{"formula": "film of K on GaP(001)", "xc": "ML-DFT-r2SCAN", "interfacial energy [J m-2]": 0.06}
{"formula": "film of ScH2 on ZnO(000-1)", "xc": "ML-DFT-r2SCAN", "interfacial energy [J m-2]": -5.21}
{"formula": "VB2 on Si(111)", "xc": "ML-DFT-r2SCAN", "interfacial energy [J m-2]": 1.58}
{"formula": "film of ScNiSi on Si(110)", "xc": "ML-DFT-r2SCAN", "interfacial energy [J m-2]": 0.84}
{"formula": "Ir on c-BN(001)", "xc": "ML-DFT-r2SCAN", "interfacial energy [J m-2]": 4.61}
{"formula": "film of Nb4N5 on diamond(001)", "xc": "ML-DFT-r2SCAN", "interfacial energy [J m-2]": 4.29}
{"formula": "film of RhGa on GaN(10-10)", "xc": "ML-DFT-r2SCAN", "interfacial energy [J m-2]": 1.67}
{"formula": "film of Yb3Si5 on GaN(10-10)", "xc": "ML-DFT-r2SCAN", "interfacial energy [J m-2]": 0.93}